## tetragonal ordered Mg₇Ge₀.₅Sn₀.₅ [P4/mmm]
ML-r2SCAN results
shear modulus G: 20.7 GPa